Calculated results with some random noise added

Task: estimate the approximate hybrid DFT (HSE06) result for an Al dopant on a Ge site paired with a Si dopant on a Ge site in hexagonal GeO2.
Answer: binding energy Eb (Fermi energy at the conduction band edge, isolated defects minus complex) 0.21 eV